# Predictions of a model fitted to DFT for known or invented materials

AcAlTiO5 (Pbam), at 300 K by ML-r2SCAN meta-GGA -> isotopically pure lattice thermal conductivity 5.7 W/(m K)
BaBeNH3 (Pnma), Ti_H center by ML-r2SCAN with HSE06 band edges (remark: further charges may be stable) -> transition level above valence band (0/-1) 2.89 eV
In0.1875Al0.8125As/InAs on GaAs0.3125Sb0.6875(001) by ML-HSE06 + SOC (remark: this method failed a lab check) -> hole barrier from the first layer into the second -0.35 eV
C2/c BiVO4(110) on I-4 Cu2ZnSnS4(001), fit 2 by ML-r2SCAN+rVV10 with HSE06 band edges -> valence offset (film less substrate) -1.94 eV
Hf3Ti on a HfSiO4 substrate by ML-r2SCAN meta-GGA (remark: a learned potential made the glass) -> unrelaxed work of separation 3.20 J/m²
PrHSe (P6_3/mmc) by ML-r2SCAN meta-GGA -> shear modulus 55 GPa
GeMg4O8 (Fdd2) by ML-r2SCAN+U -> hole mass 6.1 m_e
amorphous Si61Ti39 oxynitride with 20% N by ML-r2SCAN meta-GGA (remark: a learned potential made the glass) -> formation energy -2.52 eV/atom
GeSiSe3 (P-31m), paired Ge-on-Si and Si-on-Ge antisites, charge: 0 by ML-r2SCAN+rVV10 -> energy to exchange two nearby atoms 0.48 eV
BAlYOxNy glass (B:Al:Y = 41:31:28, O:N = 70:30) by ML-r2SCAN with HSE06's shift (remark: a learned potential made the glass; this method failed a lab check) -> predicted Tauc gap 4.69 eV
Ge0.23As0.38Te0.39 glass by ML-r2SCAN+rVV10 (remark: a learned potential made the glass) -> formation energy 0.09 eV/atom
SrMn2Ni8Sb5Pd3 (Immm) by ML-r2SCAN meta-GGA -> predicted band gap 0.00 eV
Ge0.48Al0.34Sc0.18O1.74 glass by ML-r2SCAN meta-GGA (remark: a learned potential made the glass) -> predicted gap with tail states 3.79 eV
Ce2CdO2Se2 (P42/nmc) by ML-HSE06 hybrid DFT -> predicted band gap 2.19 eV
Zn4SeS3 (R3m), S vacancy, in the growth that favours it most by ML-r2SCAN with HSE06 band edges (remark: further charges may be stable) -> formation energy with Fermi level in mid gap 2.06 eV
crystalline NbWC2 on a ZrO2 substrate, with 7 O/nm² at the interface by ML-r2SCAN meta-GGA (remark: a learned potential made the glass; this method failed a lab check) -> effective work function 4.29 eV
PtCrSbO6 (P4_2nm) by ML-r2SCAN+U -> bulk modulus 235 GPa
Hf2ZnNiO6 (R-3) by ML-r2SCAN+U -> mean electron mass 4.6 electron masses
Si16BH8C20N5 (Pmm2) by ML-r2SCAN meta-GGA -> shear modulus 69 GPa
W3Os on a SiO2 substrate by ML-r2SCAN meta-GGA (remark: a learned potential made the glass) -> unrelaxed work of separation 1.72 J/m²
Mg5SiSb(100) surface (P4/mmm) by an ML model of the study of adsorption in HSE06 (starting from r2SCAN's structures) -> adsorption energy of CO by HSE06 -0.67 eV
Ca2AgBiS4 (Fmm2), F_i center, in the growth that favours it most by ML-r2SCAN with HSE06 band edges (remark: further charges may be stable) -> formation energy with Fermi level in mid gap 1.16 eV
Pna21 ZnSiN2(010) on I-42d CuGaSe2(110) by ML-r2SCAN+rVV10 with HSE06 band edges -> valence offset (film less substrate) -1.75 eV
BaBr2(001) on AgLaOS(001) by ML-r2SCAN+rVV10 with HSE06 band edges -> valence offset (film less substrate) -1.92 eV
Fd-3m LuIr2(111) on Cmcm Hf3AlN(001), fit 3 by ML-r2SCAN+rVV10 (remark: this method failed a lab check) -> work of separation 4.70 J/m²
ZnBe3Te4 (P-43m), Li_Be center by ML-HSE06 hybrid DFT (remark: further charges may be stable) -> transition level above valence band (0/-1) 0.07 eV
BaSn(PO4)2(10-1) surface (P-1) by ML-r2SCAN meta-GGA -> surface energy 0.67 J/m²
film of IrSi on In2AsP(001) by ML-r2SCAN meta-GGA -> interface energy 1.25 J/m²
Sn (I41/amd), dilute Ni solute by ML-r2SCAN meta-GGA -> heat of solution from its element 0.56 eV
Bi0.15Se0.6S0.25 glass by ML-r2SCAN+rVV10 (remark: a learned potential made the glass) -> formation energy 0.02 eV/atom
Sr2GeS4 (P2_1), S_i center, in the growth that favours it most by ML-r2SCAN+rVV10 with HSE06 band edges (remark: further charges may be stable) -> formation energy with Fermi level in mid gap 0.88 eV
Er2CI (P6_3/mmc) by ML-r2SCAN, quasi-harmonic to first order -> mean linear thermal expansion at 300 K by r2SCAN 12.0 10⁻⁶/K